Estimates, from a fitted model

Columns: ML-estimated volume per atom [Å^3]; ML-estimated thermal conductivity [W m⁻¹ K⁻¹]; ML-estimated Debye temperature [kelvins]; ML-estimated linear thermal expansivity [10⁻⁶/K]
Si2P6S4O25: 13.10, 3.22, 440, 18
Eu<sub>2</sub>RhO<sub>4</sub>F: 12.84, 4.06, 340, 9
Pr<sub>4</sub>InIr<sub>2</sub>O<sub>4</sub>: 18.13, 5.4, 260, 10
CoCs5LiO4: 25.4, 0.73, 150, 25
CsSbS<sub>2</sub>N<sub>2</sub>Li<sub>4</sub> (P4<sub>3</sub>2<sub>1</sub>2): 17.47, 1.53, 310, 21
PrMo<sub>2</sub>Se<sub>4</sub>: 21.6, 1.59, 260, 12
La<sub>2</sub>ScAu<sub>8</sub>: 20.4, 17.4, 170, 15
Zn<sub>4</sub>SiTeBr<sub>2</sub>O<sub>7</sub>: 15.82, 1.17, 300, 13
Mg<sub>3</sub>As<sub>2</sub>PPd<sub>3</sub>: 16.67, 11.3, 240, 16
CsVP1.94S0.06O7: 14.67, 2.17, 370, 12
B<sub>11</sub>F<sub>8</sub>CaBr<sub>2</sub>N: 14.88, 2.26, 280, 22
NaDySe<sub>2</sub>O<sub>6</sub>: 14.80, 1.59, 300, 21
Cs2TbSi4GaO12: 15.78, 1.65, 410, 10
Mg<sub>3</sub>Ga<sub>6</sub>Ru<sub>2</sub>: 16.55, 11.7, 330, 14
Cr<sub>2</sub>Se: 15.17, 3.77, 290, 16
PdPt2 (I4/mmm): 14.90, 66, 260, 10
KH<sub>4</sub>C<sub>3</sub>O<sub>5</sub>Se: 11.85, 1.60, 260, 30
SmSi0.6Ge0.4Rh3: 16.00, 10.7, 330, 10
Ba<sub>3</sub>Hf<sub>4</sub>Sb<sub>4</sub>: 29.7, 2.96, 200, 12
BH<sub>4</sub>N<sub>0.92</sub>Ag<sub>0.08</sub>F<sub>4</sub>: 9.64, 1.50, 290, 30
BaGe<sub>2</sub>B<sub>2</sub>O<sub>8</sub>: 12.37, 3.42, 460, 9
Na3Ru2O4: 11.89, 4.32, 380, 19
Sr<sub>11</sub>Mn<sub>2</sub>Ir<sub>2</sub>O<sub>19</sub>: 14.00, 1.93, 380, 11
Eu<sub>8</sub>BeCl<sub>12</sub>O<sub>3</sub>: 23.5, 1.33, 230, 20